Learned estimates of DFT results for possibly hypothetical materials (not simulated directly):

Compound & Space group & Functional & Remark & Result \\
\hline
CaBa$_{2}$Al$_{6}$ intermetallic & I4$_{1}$/amd & ML-r²SCAN, quasi-harmonic to first order & - & α$_{V}$/3 at 300 K (r2SCAN) 16 ×10⁻⁶ K⁻¹ \\
Zn$_{0.75}$Mg$_{0.25}$Se/Si$_{0.59375}$Ge$_{0.40625}$ interface, strained to GaAs (001) & - & ML-HSE06 + SOC & this method failed a lab check & conduction band offset (Si$_{0.59375}$Ge$_{0.40625}$ relative to Zn$_{0.75}$Mg$_{0.25}$Se) -0.3 eV \\
K$_{23}$AuSi$_{12}$Ge$_{36}$ & P1 & ML-HSE06 & - & predicted VBM–CBM gap 1.4 eV \\
monolayer h-BN on Ni(110) & - & ML-r²SCAN+rVV10 with HSE06 band edges & this method failed a lab check & electron injection barrier 2.0 eV \\